Output of a DFT surrogate (not calculations)

When monoclinic scandium tin telluride (Sc2SnTe5) [Cm, #8] is calculated with ML-r2SCAN+rVV10, the G is 17 GPa.

We ran ML-r2SCAN on a dilute Mn solute in Al [P63/mmc] and found that its enthalpy of solution from the pure element is -0.5 eV.

When the rhombohedral BaSnF6(01-12)/cubic RuSi(110) heterointerface is calculated with ML-r2SCAN+rVV10 with HSE06 band edges, the valence band offset ΔEv (positive if lower in RuSi) is -6.0 eV.

When monolayer PtTe2 on PtTe is calculated with ML-r2SCAN+rVV10, the unrelaxed work of adhesion is 0.4 J m-2.

When monoclinic thallium magnesium oxide (Tl4Mg3O9) [Cm, #8] is calculated with ML-r2SCAN0, the static relative permittivity is 17.

When rhombohedral ordered PbZr0.8Ti0.2O3 [R3, #146] is calculated with ML-HSE06, the estimated Eg is 4.1 eV.

When the carbon–nitrogen anti-site defect pair in monoclinic Al2C3N6 [C2/m, #12] (charge: 0) is calculated with ML-r2SCAN, the defect formation energy E_form of a closely spaced antisite pair is 2.4 eV.

When cubic intermetallic VCu63 [Fm-3m, #225] is calculated with ML-r2SCAN, the compression modulus is 164 GPa.

We ran ML-HSE06 on the (010) surface of orthorhombic gallium hafnium fluoride (GaHfF7) [Pca21, #29] (from the bulk band edges) and found that its ionisation energy is 12.1 eV.

When orthorhombic Ge5NiPd15Sr18 [Cmmm, #65] is calculated with ML-r2SCAN, the heat of formation is -0.6 eV/atom.

When Ni(001) on BaO(001) (rock salt structure) is calculated with ML-r2SCAN+rVV10 with HSE06 band edges, the electron Schottky barrier is 1.1 eV.

When the interface between Tl(0001) and B-ended NbB2(0001) (aluminium diboride structure) is calculated with ML-r2SCAN+rVV10 (remark: this method failed a lab check), the work of separation is 1.6 J m-2.

We ran ML-r2SCAN+rVV10 on a-Si0.6Al0.4OxNy (N/(N+O) = 0.41) (remark: a learned potential made the glass) and found that its modulus of elasticity is 164 GPa.

When the β-(Al0.125Ga0.875)2O3/β-Al0.25In0.5Ga1.25O3 interface (substrate: β-AlIn0.25Ga0.75O3(010)) is calculated with an ML model of a dielectric-dependent hybrid + spin-orbit coupling (remark: this method failed a lab check), the valence band offset ΔEv (positive if lower in β-Al0.25In0.5Ga1.25O3) is -0.1 eV.

We ran ML-r2SCAN+U on the (01-12) surface of rhombohedral manganese nickel oxide (MnNi4O8) [R-3m, #166] and found that its γ_surf is 1.0 J m-2.

We ran an ML model of a dielectric-dependent hybrid + spin-orbit coupling on the β-Al1.5In0.25Ga0.25O3/β-(Al0.625Ga0.375)2O3 interface (substrate: β-Al0.75Ga1.25O3(−201)) (remark: this method failed a lab check) and found that its valence band offset ΔEv (positive if lower in β-Al1.25Ga0.75O3) is 0.2 eV.